Calculated results with some random noise added

At the approximate HSE06 level, Cu on Ga's site next to Ga on As's site in zinc-blende GaAs in F-43m (remark: Cu_Ga–Ga_As can rearrange into a lower defect) shows a pairing energy for neutral defects (positive means attraction) of 1.23 eV.

According to approximate HSE06, the complex formed by a Cl substitutional on S and a Ta substitutional on Mo (Cl_S–Ta_Mo) in 2H-MoS₂ in No. 194 has an ε(-1/0) − Ev of 1.65 eV.

According to approximate r²SCAN, migration of the Sn interstitial in anatase TiO₂ (q=+4) (remark: In r2SCAN a form with the displaced host atom further from the guest, or the host further rearranged, lies up to 0.2 eV below the lowest compact form) has a migration energy (Em) for three-dimensional transport of 1.25 eV.

According to approximate r²SCAN, migration of the Sn interstitial in garnet Al₅Y₃O₁₂ (q=+2) has a migration energy (Em) for three-dimensional transport of 0.93 eV.